Estimated by a model fitted to DFT

{"formula": "V (100) grown on cubic C (111)", "xc": "ML-estimated r2SCAN+rVV10", "remark": "this method failed a lab check: work of separation", "separation work [J/m2]": 5.92}
{"formula": "Li (100) grown on ScNi2 (111)", "xc": "ML-estimated r2SCAN+rVV10", "separation work [J/m2]": 2.27}
{"formula": "Ta2C (10-10) grown on Au (111)", "xc": "ML-estimated r2SCAN+rVV10", "separation work [J/m2]": 4.4}
{"formula": "SrCuAs (10-10) grown on cubic CdS (110)", "xc": "ML-estimated r2SCAN+rVV10", "separation work [J/m2]": 0.88}